A fitted model's guesses for real and hypothetical materials (not first-principles results):

- InP0.4375Sb0.5625/In0.5Al0.5As0.4375Sb0.5625 on In0.3125Ga0.6875Sb(001): ML-HSE06 + SOC (remark: this method failed a lab check) ΔEc (In0.5Al0.5As0.4375Sb0.5625 relative to InP0.4375Sb0.5625) 0.38 eV
- junction between GaAs and Ga0.125In0.875As (substrate: Ge(110)): ML-HSE06 + SOC (remark: this method failed a lab check) ΔEc (In0.875Ga0.125As relative to GaAs) -0.50 eV